Estimates, from a fitted model

For each compound: ML-estimated thermal expansion coefficient [10⁻⁶/K]; ML-estimated thermal conductivity [W/(m K)]; ML-estimated shear modulus [GPa]; ML-estimated Debye temperature Θ_D [K]
InP0.8Sb0.2, 4.8 9.1 30.4 270
Ag2Be5Sb4, 15.1 10.2 34.6 300
NH4H2VO4, 22.3 1.63 13.4 380
B4DyIn3O12, 7.0 4.19 58 490
Gd2SO6, 11.0 3.27 48.1 390
SrGa2(SiS4)2, 10.3 1.06 20.4 300
Ca2BeGe2O7 (P-421m), 9.0 2.50 31.7 430
Ag9As2O6, 17.2 0.71 13.4 170
Cr2N10Zn9, 7.7 9.2 70 490
Zr2V, 7.9 11.9 23.6 200
Ga0.15Fe1.85O3, 9.5 8.0 74 570
S2TeO6, 19.8 2.00 13.4 240
Hf2O7Yb2, 7.8 2.67 97 450
CuNaS4, 23.2 1.58 13.3 260
AgFeRh, 13.3 31.2 54 300
B2H13N3Sr, 24.8 1.73 11.5 360
Nb0.72Mn2.28 (P63/mmc), 13.2 8.6 89 410
C4VZr3, 7.8 20.2 173 720
Mn3NiN0.696O0.174, 12.7 10.7 82 410
B2Li3O6Pr (P21/c), 14.6 2.13 44.9 520
InNaS3Tb2Te2, 12.7 1.10 20.2 200
Sc0.46Zr0.54Al3, 13.9 52 77 580
Al6Br3Hf2O16Y3, 7.6 2.81 60 450
O6SeY2, 9.3 4.05 59 470
Ge3In4O12, 5.7 5.7 57 420
AgInSe4Zn2, 7.1 1.80 20.6 220
AlBaF6K, 22.1 1.99 24.7 330
In3CN4, 9.3 10.1 38.5 330
Gd2AgH3SeO8, 13.8 1.09 25.8 310
Ti2AlC0.9N0.1, 8.3 36.0 115 710
Ba2Lu0.08Y0.92TaO6, 6.9 3.29 88 440
Co0.38Zn0.62O, 9.6 7.2 49.7 430